Surrogate-model predictions

Task: estimate the ML-predicted r2SCAN+rVV10 result for ScAs(100) deposited on HfRu(110).
Answer: work of separation W_sep 2.4 J/m^2

Task: estimate the ML-predicted r2SCAN+rVV10 result for ZrTe3(001) deposited on Cs(100).
Answer: work of separation W_sep 1 J/m^2

Q: What does ML-predicted r2SCAN+rVV10 give for Re(0001)/orthorhombic perovskite-structured LaGaO3(010) (remark: this method failed a lab check: a work of adhesion's change between two substrates)?
A: The work of separation W_sep is 2.5 J/m^2.

Task: estimate the ML-predicted r2SCAN+rVV10 result for P63/mmc Pm(0001) on P4/nmm PbBrF(001) (remark: this method failed a lab check: work of separation).
Answer: work of separation W_sep 1.5 J/m^2

Task: estimate the ML-predicted r2SCAN+rVV10 result for WSi2(001) deposited on Mg2Ge(111) (remark: this method failed a lab check: work of separation).
Answer: work of separation W_sep 1.5 J/m^2

Task: estimate the ML-predicted r2SCAN+rVV10 result for TaO2(100) deposited on Zr2Se(010).
Answer: work of separation W_sep 2 J/m^2

Task: estimate the ML-predicted r2SCAN+rVV10 result for YOF(0001) deposited on LuTaO4(010).
Answer: work of separation W_sep 1.1 J/m^2

Q: What does ML-predicted r2SCAN+rVV10 give for Er(10-10) deposited on Ta(110)?
A: The work of separation W_sep is 3.3 J/m^2.

Q: What does ML-predicted r2SCAN+rVV10 give for P63/mmc Mg(10-11) on Im-3m V(110)?
A: The work of separation W_sep is 2.6 J/m^2.

Task: estimate the ML-predicted r2SCAN+rVV10 result for ThSe(100) deposited on PdAs2(110).
Answer: work of separation W_sep 2 J/m^2